Calculated results with some random noise added

approximate HSE06 predicts that the -5 state of Y_Hf with a neighbouring V_Hf in HfO2 (Pca21) (polar orthorhombic) (remark: The r2SCAN search in the smaller supercell gave a path whose top lies 0.7 eV above this path's highest saddle in that same cell; The guest and the vacancy have formal charges of one sign, so they may repel, and be kept together only by the definition) has a kinetic barrier to long-range diffusion (along [0 0 1]) of 2.49 eV.